Machine-learning estimates, not calculations

Calculations on tetragonal TaMoN(001)/hexagonal TaB2(10-12) with surrogate r2SCAN+rVV10 yield an ideal work of separation of 3.25 J/m².
With surrogate r2SCAN+rVV10, we obtain for TiSi2(010) [Cmcm]/fcc Rh(100) an ideal work of separation of 5.58 J/m².
With surrogate r2SCAN+rVV10, we obtain for Pm-3m YZn(110) on Fm-3m RbI(100) (remark: this method failed a lab check: work of separation) an ideal work of separation of 0.53 J/m².
Calculations on tetragonal FePt(001)/TiSi2(111) [Fddd] with surrogate r2SCAN+rVV10 yield an ideal work of separation of 4.4 J/m².
With surrogate r2SCAN+rVV10, we obtain for a Re(0001)/IrO2(101) stack (remark: this method has passed no lab check, and failed one on pairs that react) an ideal work of separation of 3.98 J/m².
With surrogate r2SCAN+rVV10, we obtain for P-6m2 WC(10-11) on Pm-3m HoRh(110) an ideal work of separation of 3.56 J/m².
With surrogate r2SCAN+rVV10, we obtain for trigonal Ta2C(10-10)/orthorhombic TiSi(210) an ideal work of separation of 4.88 J/m².
With surrogate r2SCAN+rVV10, we obtain for hexagonal Ni3N(10-11)/orthorhombic Mg2SiO4(100) (remark: this method failed a lab check: work of separation) an ideal work of separation of 1.63 J/m².
Calculations on an Ag(001)/Sc2Si2O7(110) stack with surrogate r2SCAN+rVV10 (remark: this method failed a lab check: a work of adhesion's change between two substrates) yield an ideal work of separation of 0.58 J/m².
Calculations on γ-Li3PO4(110)/orthorhombic SrSi6N8(110) with surrogate r2SCAN+rVV10 yield an ideal work of separation of 1.58 J/m².
With surrogate r2SCAN+rVV10, we obtain for antiperovskite Ti3InN(111)/fcc Ni(100) an ideal work of separation of 4.76 J/m².
Calculations on Fm-3m LiF(100) on R-3m KNdS2(10-14) with surrogate r2SCAN+rVV10 yield an ideal work of separation of 0.4 J/m².
With surrogate r2SCAN+rVV10, we obtain for P63/mmc Ru(0001) on C2/m MgV2O6(001) (remark: this method failed a lab check: work of separation) an ideal work of separation of 1.35 J/m².
With surrogate r2SCAN+rVV10, we obtain for rhombohedral Ni3S2(21-31)/tetragonal LaCuOSe(100) (remark: this method failed a lab check: work of separation) an ideal work of separation of 1.13 J/m².
With surrogate r2SCAN+rVV10, we obtain for aragonite-type LaBO3(101)/tetragonal CuAlS2(110) an ideal work of separation of 0.86 J/m².
With surrogate r2SCAN+rVV10, we obtain for β-Mo2N(100)/hexagonal Zr3Al3C5(0001) an ideal work of separation of 2.92 J/m².
With surrogate r2SCAN+rVV10, we obtain for cubic NaF(100)/rhombohedral RbLaO2(10-14) an ideal work of separation of 0.42 J/m².
Calculations on Fm-3m VH2(110) on P6/mmm YSi2(10-11) with surrogate r2SCAN+rVV10 yield an ideal work of separation of 1.89 J/m².
With surrogate r2SCAN+rVV10, we obtain for CsCl-type LiTl(110)/orthorhombic Hf3AlN(021) an ideal work of separation of 2.07 J/m².
With surrogate r2SCAN+rVV10, we obtain for tetragonal VNi3(101)/cubic Co2MnSi(110) an ideal work of separation of 4.66 J/m².
Calculations on orthorhombic ScGe2(010)/bcc K(110) with surrogate r2SCAN+rVV10 yield an ideal work of separation of 1.12 J/m².
Calculations on tetragonal Ti3Ge(110)/fcc Al(111) with surrogate r2SCAN+rVV10 yield an ideal work of separation of 2.74 J/m².
With surrogate r2SCAN+rVV10, we obtain for cubic CuI(110)/rhombohedral RbNdSe2(10-14) an ideal work of separation of 0.4 J/m².
Calculations on tetragonal YB4(100)/rhombohedral Ba2PCl(0001) with surrogate r2SCAN+rVV10 (remark: this method failed a lab check: work of separation) yield an ideal work of separation of 0.6 J/m².